These calculated values have been blurred a little, so none is exact

| Compound | Space group | System | Functional | Remark | Result |
|---|---|---|---|---|---|
| Si (silicon) | - | substitutional Pt paired with substitutional Sb (Pt_Si–Sb_Si) | approximate HSE06 | - | E_bind ((Pt_Si-Sb_Si)⁻¹ formed from Pt_Si⁻¹ + Sb_Si⁺¹ + e⁻, > 0 is attractive) 0.37 eV |
| GaAs (gallium(III) arsenide) | - | N replacing As paired with Zn replacing Ga (N_As–Zn_Ga) | approximate HSE06 | - | E_bind (EF at the CBM, > 0 is attractive) 0.49 eV |
| cuprite dicopper oxide | - | Na replacing Cu paired with interstitial H (Na_Cu–Hᵢ) | approximate HSE06 | - | E_bind ((Na_Cu-Hᵢ)⁺¹ formed from Na_Cu⁰ + Hᵢ⁺¹, > 0 is attractive) 0.43 eV |
| alpha-aluminium oxide | R3̄c | Hf replacing Al paired with a vacant Al site (Hf_Al–Va_Al) | approximate HSE06 | the host may rearrange around v_Al(+1); v_Al can rearrange into a lower defect | E_bind ((Hf_Al-Va_Al)⁺² formed from Hf_Al⁺¹ + Va_Al⁺¹, > 0 is attractive) -0.14 eV |
| monoclinic hafnium dioxide | - | W replacing Hf paired with interstitial H (W_Hf–Hᵢ) | approximate HSE06 | some electrons of W_Hf–H_i(-3) may be the host's own | E_bind ((W_Hf-Hᵢ)⁻³ formed from W_Hf⁻¹ + Hᵢ⁻¹ + e⁻, > 0 is attractive) 0.63 eV |
| beta-gallia | - | In replacing Ga paired with S replacing O (In_Ga–S_O) | approximate HSE06 | In_Ga–S_O(+4) may not be converged; S_O(+4) may not be converged; the host may rearrange around S_O(+4) | E_bind ((In_Ga-S_O)⁺⁴ formed from In_Ga⁰ + S_O⁺⁴, > 0 is attractive) -0.29 eV |
| zinc-blende SiGe | - | B replacing Si paired with a vacant Ge site (B_Si–Va_Ge), ordered alloy | approximate HSE06 | B_Si–v_Ge(-1) can rearrange into a lower defect; B_Si(-1) can rearrange into a lower defect; v_Ge(-1) can rearrange into a lower defect | E_bind (EF at midgap, > 0 is attractive) 0.32 eV |
| ZnO (zinc(II) oxide) | - | Li replacing Zn paired with Si replacing Zn (Li_Zn–Si_Zn) | approximate HSE06 | Li_Zn probably holds its hole too weakly here | E_bind ((Li_Zn-Si_Zn)⁺¹ formed from Li_Zn⁻¹ + Si_Zn⁺², > 0 is attractive) 0.45 eV |
| baddeleyite (zirconium oxide) | - | F replacing O paired with a vacant Zr site (F_O–Va_Zr) | approximate HSE06 | the host may rearrange around F_O–v_Zr(0); F_O–v_Zr can rearrange into a lower defect; the host may rearrange around v_Zr(0); v_Zr can rearrange into a lower defect | E_bind (neutral pair from neutral constituents, > 0 is attractive) 4.17 eV |
| HfSiO4 | I41/amd | Si on Hf's site next to Ti on Hf's site | approximate HSE06 | the host may rearrange around Si_Hf–Ti_Hf(+2); the host may rearrange around Si_Hf(+2) | E_bind ((Si_Hf-Ti_Hf)⁺² formed from Si_Hf⁺² + Ti_Hf⁰, > 0 is attractive) 0.41 eV |
| zinc-blende InP | F-43m | Sn on In's site next to Sn on In's site | approximate HSE06 | - | E_bind (neutral pair from neutral constituents, > 0 is attractive) -0.23 eV |
| anatase titania | I4₁/amd | Nb replacing Ti paired with a vacant Ti site (Nb_Ti–Va_Ti) | approximate HSE06 | the host may rearrange around Nb_Ti–v_Ti(+1); the host may rearrange around v_Ti(0) | E_bind ((Nb_Ti-Va_Ti)⁺¹ formed from Nb_Ti⁺¹ + Va_Ti⁰, > 0 is attractive) 0.51 eV |
| HfZrO₄ (HZO) | Pc | Sc replacing Hf paired with Sc replacing Hf (Sc_Hf–Sc_Hf), ordered alloy | approximate HSE06 | - | E_bind (neutral pair from neutral constituents, > 0 is attractive) 0.74 eV |
| rutile stannic oxide | - | Al replacing Sn paired with In replacing Sn (Al_Sn–In_Sn) | approximate HSE06 | Al_Sn–In_Sn(+2) can rearrange into a lower defect; the host may rearrange around Al_Sn–In_Sn(+2) | E_bind ((Al_Sn-In_Sn)⁺² formed from Al_Sn⁺¹ + In_Sn⁺¹, > 0 is attractive) 0.41 eV |
| CaF2 | Fm-3m | La on Ca's site next to a vacancy of Ca | approximate HSE06 | the host may rearrange around v_Ca(0) | E_bind (neutral pair from neutral constituents, > 0 is attractive) 8.17 eV |
| rhombohedral lanthanum aluminum oxide | - | Ca replacing La paired with F replacing O (Ca_La–F_O) | approximate HSE06 | - | E_bind ((Ca_La-F_O)⁰ formed from Ca_La⁻¹ + F_O⁺¹, > 0 is attractive) 0.52 eV |
| diamond (carbon) | - | substitutional P paired with the vacancy (P_C–Va_C) | approximate HSE06 | - | E_bind (EF at the CBM, > 0 is attractive) 9.18 eV |
| beta-silicon nitride | - | vacant Si site paired with interstitial O (Va_Si–Oᵢ) | approximate HSE06 | v_Si–O_i(+2) can rearrange into a lower defect; v_Si–O_i can rearrange into a lower defect; v_Si can rearrange into a lower defect | E_bind ((Va_Si-Oᵢ)⁺² formed from Va_Si⁰ + Oᵢ⁺¹ + h⁺, > 0 is attractive) 4.3 eV |
| 4H-SiC | P63mc | F on C's site next to interstitial O | approximate HSE06 | - | E_bind (neutral pair from neutral constituents, > 0 is attractive) 5.55 eV |
| sinoite (disilicon dinitride oxide) | - | F replacing O paired with P replacing Si (F_O–P_Si) | approximate HSE06 | some electrons of F_O–P_Si(-4) may be the host's own; F_O–P_Si(-4) may not be converged; some electrons of P_Si(-3) may be the host's own | E_bind ((F_O-P_Si)⁻⁴ formed from F_O⁻¹ + P_Si⁻³, > 0 is attractive) 1.2 eV |
| ZrSiO₄ (zirconium orthosilicate) | I4₁/amd | Al replacing Si paired with N replacing O (Al_Si–N_O) | approximate HSE06 | Al_Si–N_O(+6) has rearranged away from the named sites; Al_Si–N_O(+6) may not be converged; N_O(+5) can rearrange into a lower defect; N_O(+5) may not be converged; the host may rearrange around N_O(+5) | E_bind ((Al_Si-N_O)⁺⁶ formed from Al_Si⁺¹ + N_O⁺⁵, > 0 is attractive) 5.4 eV |
| GaN (gallium(III) nitride) | - | F replacing N paired with Sc replacing Ga (F_N–Sc_Ga) | approximate HSE06 | - | E_bind (neutral pair from neutral constituents, > 0 is attractive) 0.78 eV |
| rutile germanium oxide | - | vacant O site paired with a vacant O site (Va_O–Va_O) | approximate HSE06 | - | E_bind ((Va_O-Va_O)⁺¹ formed from Va_O⁰ + Va_O⁺¹, > 0 is attractive) 1.91 eV |
| 2H-WS2 | P63/mmc | N on S's site next to a vacancy of W | approximate HSE06 | - | E_bind ((N_S-Va_W)⁻¹ formed from N_S⁻¹ + Va_W⁰, > 0 is attractive) 0.23 eV |
| A-type lanthanum(III) oxide | - | F replacing O paired with Zr replacing La (F_O–Zr_La) | approximate HSE06 | a level of F_O–Zr_La(-2) may be missing | E_bind (EF at the CBM, > 0 is attractive) 0.38 eV |
| alpha-quartz SiO2 | P3221 | Zr on Si's site next to interstitial Cu | approximate HSE06 | the host may rearrange around Zr_Si–Cu_i(-1); the host may rearrange around Cu_i(-1) | E_bind ((Zr_Si-Cuᵢ)⁻¹ formed from Zr_Si⁰ + Cuᵢ⁻¹, > 0 is attractive) 1.08 eV |
| Ge (germanium) | - | substitutional Bi paired with interstitial F (Bi_Ge–Fᵢ) | approximate HSE06 | - | E_bind ((Bi_Ge-Fᵢ)⁰ formed from Bi_Ge⁺¹ + Fᵢ⁻¹, > 0 is attractive) -0.3 eV |
| MgO (magnesia) | - | Ga replacing Mg paired with a vacant Mg site (Ga_Mg–Va_Mg) | approximate HSE06 | - | E_bind (EF at the CBM, > 0 is attractive) -0.45 eV |